Estimates, from a fitted model

The ML-estimated elastic constant C44 of La$_{0.5}$Ho$_{0.5}$ is 19.3 GPa.
The ML-estimated elastic stiffness c_44 of HoBPd$_{6}$ is 65 GPa.